Machine-learning estimates, not calculations

{"compound": "Pd(110)/hexagonal Co(0001)", "method": "ML-r2SCAN+rVV10", "work of separation [J/m²]": 3.45}
{"compound": "F-43m BeSe(110) on I41/amd HfSiO4(101)", "method": "ML-r2SCAN+rVV10", "work of separation [J/m²]": 1.03}
{"compound": "SiO2(100) [P4_12_12]/Si2CN4(100)", "method": "ML-r2SCAN+rVV10", "work of separation [J/m²]": 2.34}
{"compound": "Pm-3m RuAl(100) on P6/mmm YCu5(0001)", "method": "ML-r2SCAN+rVV10", "work of separation [J/m²]": 4.39}
{"compound": "YNi2(100)/V3Sb(110)", "method": "ML-r2SCAN+rVV10", "work of separation [J/m²]": 4.31}
{"compound": "NaCl(110)/ZnGeAs2(110)", "method": "ML-r2SCAN+rVV10", "work of separation [J/m²]": 0.55}
{"compound": "rock salt-structured ZrC(110)–Mg(0001) interface", "method": "ML-r2SCAN+rVV10", "remark": "this method has passed no lab check, and failed one on pairs that react", "work of separation [J/m²]": 2.72}
{"compound": "P6322 Ni3N(0001) on R-3m NaErS2(0001)", "method": "ML-r2SCAN+rVV10", "remark": "this method failed a lab check: work of separation", "work of separation [J/m²]": 0.58}
{"compound": "Fm-3m Au(100) on P63/mcm Zr5Al3C(10-10)", "method": "ML-r2SCAN+rVV10", "work of separation [J/m²]": 3.9}
{"compound": "BaSnO3(100)/Pb2ZrTiO6(110) [perovskite (100)]", "method": "ML-r2SCAN+rVV10", "work of separation [J/m²]": 2.68}
{"compound": "HfB2(0001)/Ge4As2Te7(0001)", "method": "ML-r2SCAN+rVV10", "remark": "this method failed a lab check: work of separation", "work of separation [J/m²]": 2.28}
{"compound": "PtTe2(0001)/As(0001)", "method": "ML-r2SCAN+rVV10", "work of separation [J/m²]": 0.35}
{"compound": "Ta2Se3(10-1)/KCl(100)", "method": "ML-r2SCAN+rVV10", "remark": "this method failed a lab check: work of separation", "work of separation [J/m²]": 0.28}
{"compound": "TmIn3(110)/Au(111)", "method": "ML-r2SCAN+rVV10", "work of separation [J/m²]": 2.34}
{"compound": "Im-3m Ta(110) on Pm-3m TmIn3(111)", "method": "ML-r2SCAN+rVV10", "work of separation [J/m²]": 3.1}
{"compound": "CoGe2(111)/Gd3BiO3(100)", "method": "ML-r2SCAN+rVV10", "remark": "this method failed a lab check: work of separation", "work of separation [J/m²]": 1.23}